{"formula": "orthorhombic VCu2RbS4", "sg": "Ama2, No. 40", "case": "interstitial hydrogen atom (H_i)", "xc": "ML-HSE06 hybrid DFT", "remark": "further charges may be stable", "(+/0) thermodynamic transition level above the valence band edge [eV]": 0.61}
{"formula": "schafarzikite-type MgSb2O4", "case": "fluorine-for-oxygen substitution (F_O)", "xc": "ML-r²SCAN with HSE06 band edges", "remark": "further charges may be stable", "(+/0) thermodynamic transition level above the valence band edge [eV]": 3.01}
{"formula": "orthorhombic scandium orthovanadate", "sg": "Cmcm, No. 63", "case": "fluorine-for-oxygen substitution (F_O)", "xc": "ML-r²SCAN with HSE06 band edges", "remark": "further charges may be stable", "(+/0) thermodynamic transition level above the valence band edge [eV]": 3.29}
{"formula": "YAu3S3", "sg": "Pbcm", "case": "Ba on Au's site", "xc": "ML-r²SCAN with HSE06 band edges", "remark": "further charges may be stable", "(+/0) thermodynamic transition level above the valence band edge [eV]": 1.78}
{"formula": "triclinic SnHf3O8", "sg": "P-1, No. 2", "case": "oxygen monovacancy (V_O)", "xc": "ML-HSE06 hybrid DFT", "remark": "further charges may be stable", "(+/0) thermodynamic transition level above the valence band edge [eV]": 2.89}
{"formula": "monoclinic NiNd2GeO6", "sg": "P21/c, No. 14", "case": "manganese-for-nickel substitution (Mn_Ni)", "xc": "ML-r²SCAN with HSE06 band edges", "remark": "further charges may be stable; 4f levels left out", "(+/0) thermodynamic transition level above the valence band edge [eV]": 2.31}
{"formula": "tetragonal MoSc2O6", "sg": "P42/mnm, No. 136", "case": "interstitial hydrogen atom (H_i)", "xc": "ML-HSE06 hybrid DFT", "remark": "further charges may be stable", "(+/0) thermodynamic transition level above the valence band edge [eV]": 2.56}
{"formula": "monoclinic ordered SnSe0.75S1.25", "sg": "Cm, No. 8", "case": "chlorine-for-sulfur substitution (Cl_S)", "xc": "ML-r²SCAN+rVV10 with HSE06 band edges", "remark": "further charges may be stable", "(+/0) thermodynamic transition level above the valence band edge [eV]": 1.56}
{"formula": "orthorhombic ordered Mg0.5Cd0.5Se0.5S0.5", "sg": "Pca21, No. 29", "case": "sulfur on the magnesium site (S_Mg)", "xc": "ML-HSE06 hybrid DFT", "remark": "further charges may be stable", "(+/0) thermodynamic transition level above the valence band edge [eV]": 0.80}
{"formula": "monoclinic SnAl4Se7", "sg": "Pc, No. 7", "case": "indium-for-tin substitution (In_Sn)", "xc": "ML-DD-RSH-CAM", "remark": "further charges may be stable", "(+/0) thermodynamic transition level above the valence band edge [eV]": 1.33}
{"formula": "hexagonal TiY2BaO6", "sg": "P63/mcm, No. 193", "case": "lanthanum-for-yttrium substitution (La_Y)", "xc": "ML-HSE06 hybrid DFT", "remark": "further charges may be stable", "(+/0) thermodynamic transition level above the valence band edge [eV]": 0.65}
{"formula": "orthorhombic PdNa2O2", "sg": "Immm, No. 71", "case": "oxygen monovacancy (V_O)", "xc": "ML-DD-RSH-CAM", "remark": "further charges may be stable", "(+/0) thermodynamic transition level above the valence band edge [eV]": 1.35}
{"formula": "BaMg(CO3)2", "sg": "P321", "case": "O vacancy", "xc": "ML-r²SCAN with HSE06 band edges", "remark": "further charges may be stable", "(+/0) thermodynamic transition level above the valence band edge [eV]": 2.45}
{"formula": "tetragonal zinc germanium diarsenide", "sg": "I-42d, No. 122", "case": "arsenic on the germanium site (As_Ge)", "xc": "ML-HSE06 hybrid DFT", "remark": "further charges may be stable", "(+/0) thermodynamic transition level above the valence band edge [eV]": 0.89}
{"formula": "CdSe", "sg": "F-43m", "case": "Cl on Se's site", "xc": "ML-r²SCAN+rVV10 with HSE06 band edges", "remark": "further charges may be stable", "(+/0) thermodynamic transition level above the valence band edge [eV]": 1.48}
{"formula": "monoclinic InN2H6F3", "sg": "C2/m, No. 12", "case": "sulfur-for-fluorine substitution (S_F)", "xc": "ML-r²SCAN+rVV10 with HSE06 band edges", "remark": "further charges may be stable", "(+/0) thermodynamic transition level above the valence band edge [eV]": 2.56}